Output of a DFT surrogate for materials that may not exist (not first-principles results):

When glassy AsSbSeS (atomic ratio As:Sb:Se:S = 22:22:15:41) is calculated with ML-r²SCAN+D3 (remark: a learned potential made the glass), the formation energy is -0.11 eV/atom. We ran ML-r²SCAN+D3 on glassy AsTe (atomic ratio As:Te = 46:54) (remark: a learned potential made the glass) and found that its formation energy is 0.12 eV/atom. We ran ML-r²SCAN on amorphous Ge52Al39Sr9 oxynitride with 12% N (remark: a learned potential made the glass) and found that its formation energy is -2.37 eV/atom. When amorphous As32Sb7Ge7Se44S10 is calculated with ML-r²SCAN+D3 (remark: a learned potential made the glass), the formation energy is -0.07 eV/atom. We ran ML-r²SCAN on glassy Si–Y–Ti–O–N (21.5 at.% Si, 14.7 at.% Y, 3.6 at.% Ti, 36.1 at.% O and 24.1 at.% N) (remark: a learned potential made the glass) and found that its formation energy is -2.49 eV/atom. We ran ML-r²SCAN+D3 on amorphous Si24Sb14Ge14Se23Ga25 (remark: a learned potential made the glass) and found that its formation energy is -0.18 eV/atom. When glassy GeAsS (atomic ratio Ge:As:S = 17:12:71) is calculated with ML-r²SCAN+D3 (remark: a learned potential made the glass), the formation energy is -0.15 eV/atom. When glassy Al19.3Ge13.1Mg6.2O61.4 is calculated with ML-r²SCAN (remark: a learned potential made the glass), the formation energy is -2.71 eV/atom. We ran ML-r²SCAN on amorphous Si93Sc7 oxynitride with 38% N (remark: a learned potential made the glass) and found that its formation energy is -2.15 eV/atom. We ran ML-r²SCAN+D3 on glassy MgGeTeSe (atomic ratio Mg:Ge:Te:Se = 4:25:60:11) (remark: a learned potential made the glass) and found that its formation energy is -0.01 eV/atom. We ran ML-r²SCAN+D3 on glassy GeAsSe (atomic ratio Ge:As:Se = 20:3:77) (remark: a learned potential made the glass) and found that its formation energy is -0.10 eV/atom. We ran ML-r²SCAN on glassy Si16.2Ti10.3Mg10.3O63.2 (remark: a learned potential made the glass) and found that its formation energy is -2.97 eV/atom.